Within ML-DFT-r2SCAN, Ag2ZnSiSe2S2 [C2] is found to have a polaron-renormalised hole mass of 1.13 m₀. K6Ag9Sb5Te12S8 [I-42m] was studied in ML-DFT-r2SCAN, where its polaron-renormalised hole mass equals 0.87 m₀. Within ML-DFT-r2SCAN, Mg3SrGe2 [Pmc21, no. 26] is found to have a polaron-renormalised hole mass of 0.355 m₀. K2GeO2S [Cmcm, no. 63] was studied in ML-DFT-r2SCAN, where its polaron-renormalised hole mass equals 8.7 m₀. Within ML-r2SCAN+rVV10 and r2SCAN, ZnSrBaAs2 [Cmc21, no. 36] is found to have a polaron-renormalised hole mass of 0.44 m₀. iridium disulfide [P-3m1, no. 164] was studied in ML-r2SCAN+rVV10 and r2SCAN, where its polaron-renormalised hole mass equals 1.22 m₀. Within ML-r2SCAN+rVV10 and r2SCAN, Bi15In3Te20S2 [P21, no. 4] is found to have a polaron-renormalised hole mass of 0.55 m₀. HfPbTl2S4 [C2/c, no. 15] was studied in ML-r2SCAN+rVV10 and r2SCAN, where its polaron-renormalised hole mass equals 0.41 m₀.